Approximate values: calculated results with some random noise added.

In approximate HSE, the E_bind (isolated defects minus complex) for EF at midgap associated with La on Al's site next to La on Al's site in α-Al2O3 (R-3c) is 0.44 eV.
The E_bind (isolated defects minus complex) for C_{Ga}⁺ + F_{N}²⁺ → (C_{Ga}-F_{N})³⁺ that approximate HSE assigns to the fluorine-carbon pair (F_{N}–C_{Ga}) in hexagonal gallium mononitride is 1.19 eV.
Our approximate HSE estimate of the E_bind (isolated defects minus complex) for EF at midgap for the silicon-carbon pair (Si_{B}–C_{N}) in c-boron nitride is about 1.17 eV.
Modelling the oxygen-zirconium pair (Oᵢ–Zr_{La}) in hexagonal lanthanum sesquioxide (P3̄m1, trigonal) with approximate HSE, one finds that the E_bind (isolated defects minus complex) for Zr_{La}⁺ + Oᵢ⁰ → (Zr_{La}-Oᵢ)⁺ is about 0.7 eV.
For a system consisting of the oxygen-oxygen pair (Oᵢ–Oᵢ) in β-trisilicon tetranitride (remark: O_i–O_i can rearrange into a lower defect; the host may rearrange around O_i(-2)), the approximate r²SCAN E_bind (isolated defects minus complex) for Oᵢ²⁻ + Oᵢ⁰ → (Oᵢ-Oᵢ)²⁻ is 1.47 eV.
The E_bind (isolated defects minus complex) for Ge_{La}⁻ + Hf_{La}⁺ → (Ge_{La}-Hf_{La})⁰ obtained with approximate PBE0 for the hafnium-germanium pair (Hf_{La}–Ge_{La}) in hexagonal lanthanum sesquioxide (P3̄m1, trigonal) (remark: the host may rearrange around Ge_La–Hf_La(0)) is 0.5 eV.
